Approximate values from a learned model (not simulated directly).

Q: What does ML-r2SCAN with HSE06 band edges give for Ge on Ti's site in TiGeO4 in I41md (remark: further charges may be stable)?
A: The (+1/0) defect level above the top of the valence band is 0.22 eV.

Q: What does ML-r²SCAN give for the (100) face of Sr₃Si₂O₇ in Fmm2?
A: The E_surf is 0.92 J m-2.

Q: What does ML-r²SCAN give for the (11-22) surface of Ti2Fe3Al in P63/mmc?
A: The E_vac − EF is 4.03 eV.

Task: estimate the ML-r2SCAN+rVV10 with HSE06 band edges result for a Rb₂Te(110)/cubic ZnS(110) stack.
Answer: valence band discontinuity ΔEv (positive if higher in Rb₂Te) 0.59 eV

Q: What does ML-r2SCAN+rVV10 with HSE06 band edges give for Fe_Mg in MgFe₂SiTe₄ in I4̄2m (in the growth that favours it most) (remark: further charges may be stable)?
A: The defect formation energy at mid-gap is 0.41 eV.

Q: What does ML-r2SCAN with HSE06 band edges give for the AlSb(110)/ZrMo₂ interface (remark: this method failed a lab check)?
A: The n-type Schottky barrier is 0.77 eV.

Q: What does ML-r2SCAN with hybrid band edges give for the amorphous Zr₀.₉Ti₀.₁O₁.₇₁N₀.₁₉/AlGaAs₂ interface (remark: a learned potential made the glass; this method failed a lab check)?
A: The conduction band offset (Zr₀.₉Ti₀.₁O₁.₇₁N₀.₁₉ relative to AlGaAs₂) is 0.44 eV.

Q: What does ML-r²SCAN give for Pd2Pt in I4/mcm?
A: The shear modulus is 55 GPa.

Q: What does ML-HSE06 give for Rb16CaHg7Se16 in C2/m?
A: The estimated band gap is 2.32 eV.

Task: estimate the ML-r²SCAN result for amorphous Si69Al18B13 oxide (remark: a learned potential made the glass).
Answer: static relative permittivity 4.14

Q: What does ML-r2SCAN+rVV10 give for the (100) face of ZnCa₂P₂ in P2₁/c?
A: The E_surf is 0.83 J m-2.

Task: estimate the ML-r²SCAN result for a-Mg₀.₇₆Sc₀.₂₄Ox (remark: a learned potential made the glass).
Answer: static relative permittivity 12.7